Q: What does ML-r2SCAN give for SbAgO2 (P63/mmc)?
A: The hole effective mass mp* is 0.95 m_0.

Task: estimate the ML-r²SCAN+rVV10 result for bilayer P2O3 (remark: this method failed a lab check).
Answer: ideal work of separation 0.211 J/m2

Q: What does ML-r²SCAN+rVV10 give for Sb and Se on each other's sites in Sb2Se3 (Pnma) (charge: 0)?
A: The antisite pair formation energy (nearby sites) is 2.00 eV.

Task: estimate the ML-r²SCAN+U result for MgSeO3·2H2O (P2_1/c) (at T = 300 K).
Answer: lattice contribution to thermal conductivity in the isotopically pure limit 2.85 W m⁻¹ K⁻¹

Task: estimate the ML-r²SCAN+rVV10 result for SrCl2 (P4_2/mnm).
Answer: heat of formation -2.83 eV/atom

Q: What does ML-HSE06+SOC give for the AlAs0.125P0.8125Sb0.0625/Ga0.6875In0.3125As heterojunction, strained to GaAs (001) (remark: this method failed a lab check)?
A: The conduction band step from the first layer to the second layer is -0.04 eV.

Task: estimate the ML-r²SCAN+rVV10 with HSE06 band edges result for orthorhombic Rb2Se3(110) contacted by hexagonal niobium diselenide (0001) (remark: this method failed a lab check).
Answer: electron Schottky barrier 1.18 eV

Q: What does ML-r2SCAN give for the interface between dititanium nitride and O-terminated diamond(111)?
A: The interfacial energy γ is -5.78 J/m2.

Q: What does ML-r²SCAN, from the Fermi surface give for Hf3BeC (Cmcm)?
A: The ⟨ħω_p⟩ is 3.49 eV.

Q: What does ML-G0W0 with spin-orbit coupling give for Sr3GeSe4 (I-43m)?
A: The estimated band gap is 3.08 eV.

Q: What does ML-r²SCAN+rVV10 with HSE06 band edges give for the copper(001)–lithium oxide (110) interface?
A: The electron Schottky barrier is 3.50 eV.

Q: What does ML-r²SCAN+rVV10 give for YInF6 (C2/m)?
A: The hole effective mass mp* is 3.9 m_0.

Q: What does ML-r2SCAN give for ZnIrSbO6 (P4_2nm)?
A: The heat of formation is -1.28 eV/atom.

Task: estimate the ML-HSE06+SOC result for In0.0625Al0.9375As0.5P0.5/ZnS0.5625Te0.4375 on ZnSe(001) (remark: this method failed a lab check).
Answer: conduction band step from the first layer to the second layer 0.35 eV

Q: What does ML-HSE06 give for Ba4Fe4Co4Mo4Se3O21 (P-1)?
A: The estimated band gap is 1.73 eV.

Q: What does ML-r²SCAN with HSE06 band edges give for the V_Si defect in NaGaSi7 (C2/m) (at the chemical potential limit most favorable to the defect) (remark: further charges may be stable)?
A: The E_form (EF at midgap) is 2.29 eV.